Surrogate-model predictions

## Pnma Ir2Si(001) on Pbam Ca2SnO4(101)
ML-estimated r2SCAN+rVV10 results
remark: this method failed a lab check: work of separation
work of separation: 1.84 J/m²